ML-DFT (r2SCAN) gives Ru2B3 on top of diamond(111) an interface energy of 3.37 J/m².
ML-DFT (r2SCAN) gives Nb2AlC on top of GaAs(110) an interface energy of 0.47 J/m².